Rough figures, taken from calculations and perturbed at random

Q: What does approximate HSE06 give for a complex of a vacant S site and a H_i interstitial in bulk 2H-WS2?
A: The binding energy with pair and constituents neutral is 1.99 eV.

Task: estimate the approximate HSE06 result for substitutional Mg on the Ga site as a nearest neighbour of H at an interstitial site in monoclinic Ga2O3.
Answer: energy of the +1/0 transition above the valence band top 0.5 eV

Task: estimate the approximate HSE06 result for a nearest-neighbor pair of a missing Ga atom and C at a Ga site in wurtzite GaN.
Answer: position of the +2/+1 level above the VBM 0.26 eV

Task: estimate the approximate HSE06 result for silicon on the carbon site beside chlorine at a carbon site in 4H-SiC.
Answer: binding energy of the +3 complex -0.23 eV

Task: estimate the approximate HSE06 result for N on O's site next to N on O's site in θ-Al2O3.
Answer: energy released by the reaction N_O(+1) + N_O(+1) → N_O–N_O(+2) 2.84 eV

Q: What does approximate HSE06 give for P on Si's site next to a vacancy of Hf in hafnon, HfSiO4 (remark: the host may rearrange around P_Si–v_Hf(+1); P_Si–v_Hf can rearrange into a lower defect)?
A: The +1/-1 level below the conduction band minimum is 5.35 eV.

Task: estimate the approximate r2SCAN result for the +1 state of Ag in interstitial configuration in crystalline InGaZnO4, with Ga and Zn ordered in rows.
Answer: migration barrier (along [0 1 0]) 0.33 eV

Task: estimate the approximate HSE06 result for the 1NN complex of the V_O defect with the O vacancy in monoclinic HfO2 (space group P21/c).
Answer: charge-conserving binding energy for v_O(+1) + v_O(+2) → v_O–v_O(+3) -0.55 eV

Q: What does approximate HSE06 give for a nearest-neighbor pair of a missing O atom and Sc in place of one Hf atom in Hf0.5Zr0.5O2 in hafnia's polar orthorhombic form, with Hf and Zr in alternate (001) planes?
A: The association energy for Sc_Hf(-1) + v_O(-1) → Sc_Hf–v_O(-2) is -0.49 eV.

Q: What does approximate r2SCAN give for the F interstitial [-1] in ZrO2 (space group P42/nmc) (tetragonal) (remark: With this defect the whole of the smaller supercell can distort from the tetragonal structure, and fall in r2SCAN by 0.4 eV)?
A: The migration enthalpy (in all three dimensions) is 1.17 eV.

Q: What does approximate HSE06 give for the first-neighbour pair formed by Si at a site normally held by Al and the V_O defect in rhombohedral LaAlO3 (space group R-3c)?
A: The location of ε(+2/+1) above the valence band edge is 3.24 eV.

Task: estimate the approximate HSE06 result for Cd on In's site next to Si on In's site in zinc-blende InP.
Answer: pair binding energy for a Fermi level at mid-gap 0.56 eV

Task: estimate the approximate HSE06 result for the Sb_Si substitutional defect immediately neighbouring the Ge vacancy in zinc-blende SiGe (space group F-43m) (an ordered alloy) (remark: Sb_Si–v_Ge(0) can rearrange into a lower defect; Sb_Si–v_Ge can rearrange into a lower defect; v_Ge(0) can rearrange into a lower defect).
Answer: neutral complex dissociation energy 1.89 eV

Task: estimate the approximate HSE06 result for a Ga_Al substitution paired with Hf on the Al site in wurtzite AlN.
Answer: energy of the 0/-1 transition above the valence band top 5.31 eV

Q: What does approximate r2SCAN give for Ge substituting Ta and migrating via a Ta vacancy in TaN (space group P-6m2) (WC-type)?
A: The hopping barrier for long-range diffusion (within the (0 0 1) plane) is 3.06 eV.

Task: estimate the approximate HSE06 result for the nearest-neighbour configuration of a single F interstitial and substitutional O on the F site in CaF2 (space group Fm-3m) (remark: O_F–F_i(+2) has rearranged away from the named sites; the host may rearrange around O_F(+2); the host may rearrange around F_i(+1)).
Answer: equilibrium binding energy at the host's own trapped hole's level 1.11 eV

Q: What does approximate HSE06 give for the C_N-Ge_Si pair in beta-Si3N4 (space group P63/m)?
A: The complex binding energy, C_N(+1) + Ge_Si(0) → C_N–Ge_Si(+1) is 0.41 eV.

Task: estimate the approximate HSE06 result for the Hf_La-Si_La pair in hexagonal La2O3 (remark: Hf_La–Si_La(-2) has rearranged away from the named sites; the host may rearrange around Hf_La–Si_La(-2)).
Answer: binding energy (positive if they attract) (Hf_La(-1) + Si_La(-1) → Hf_La–Si_La(-2)) 0.93 eV

Task: estimate the approximate HSE06 result for the H_i defect adjacent to a vacant O site in MgO (space group Fm-3m) (remark: the atom fills the vacancy).
Answer: binding energy at E_F = the conduction band's bottom 0.46 eV

Task: estimate the approximate HSE06 result for a single Nb atom replacing Ti as a nearest neighbour of a single Mg atom replacing Ti in rutile TiO2 (remark: sensitive to the host's soft mode).
Answer: fixed-charge binding energy for Mg_Ti(-2) + Nb_Ti(+1) → Mg_Ti–Nb_Ti(-1) 0.17 eV

Task: estimate the approximate HSE06 result for a vacancy of O next to a vacancy of O in rutile GeO2 (space group P42/mnm).
Answer: energy gain upon v_O(0) + v_O(0) → v_O–v_O(0) 1.1 eV

Q: What does approximate HSE06 give for C on B's site next to S on N's site in BN (space group F-43m) (remark: C_B–S_N(-2) can rearrange into a lower defect; C_B–S_N(-2) has rearranged away from the named sites; C_B–S_N can rearrange into a lower defect)?
A: The fixed-charge binding energy (q = -2) is 2.36 eV.

Task: estimate the approximate HSE06 result for the nearest-neighbour pair of one Be atom in place of a host Ga atom and Zn substituting for Ga in zinc-blende GaSb.
Answer: association energy for Be_Ga(-1) + Zn_Ga(-1) → Be_Ga–Zn_Ga(-2) -0.61 eV

Task: estimate the approximate HSE06 result for the nearest-neighbour configuration of one Se atom in place of a host As atom and one Se atom in place of a host As atom in zinc-blende GaAs.
Answer: complex binding energy for total charge +2 -0.3 eV

Q: What does approximate HSE06 give for a complex of Al on the Zn site and a Mg_Zn substitution in wurtzite ZnO?
A: The defect-pair binding energy for Al_Zn(+1) + Mg_Zn(0) → Al_Zn–Mg_Zn(+1) is 0.07 eV.

Q: What does approximate HSE06 give for N on O's site next to N on O's site in zircon, ZrSiO4?
A: The binding energy for N_O(0) + N_O(+1) → N_O–N_O(+1) is 2.62 eV.

Q: What does approximate HSE06 give for a complex of the Ge monovacancy and the N_Ge substitutional defect at nearest-neighbour separation in germanium?
A: The E(0/-1) − E_VBM is 0.1 eV.